Predictions of a model fitted to DFT for possibly hypothetical materials

With ML-r2SCAN, we obtain for rhombohedral Ga4Rh2CoY in R-3m a Drude plasma energy ħΩ_p of 3.42 eV. With ML-r2SCAN, we obtain for triclinic Zn6Sc4Ca2SiGe in P1 a Drude plasma energy ħΩ_p of 2.33 eV. Calculations on orthorhombic dinickel germanide with ML-r2SCAN yield a Drude plasma energy ħΩ_p of 4.22 eV. With ML-r2SCAN, we obtain for tetragonal Ra4Tl4O11 in P4/mmm a Drude plasma energy ħΩ_p of 2.25 eV. Calculations on rhombohedral InMn3Zr2 in R-3m with ML-r2SCAN yield a Drude plasma energy ħΩ_p of 2.11 eV. With ML-r2SCAN, we obtain for orthorhombic RhIrCu3Fe3 in Immm a Drude plasma energy ħΩ_p of 4.42 eV. Calculations on tetragonal Mg4Y5La in P4/mmm with ML-r2SCAN yield a Drude plasma energy ħΩ_p of 2.60 eV. With ML-r2SCAN, we obtain for SrOsS3 in Imma a Drude plasma energy ħΩ_p of 2.24 eV. With ML-r2SCAN, we obtain for ReB2 in R-3m an unscreened plasma frequency ωp from the r²SCAN functional of 6.04 eV. Calculations on rhombohedral Pd6Y2BSb in R-3m with ML-r2SCAN yield a Drude plasma energy ħΩ_p of 3.03 eV. Calculations on Y3ZnGa2 in P21 with ML-r2SCAN yield a Drude plasma energy ħΩ_p of 2.02 eV. Calculations on tetragonal Ga5Ru4Ti in P4/nmm with ML-r2SCAN yield a Drude plasma energy ħΩ_p of 3.90 eV.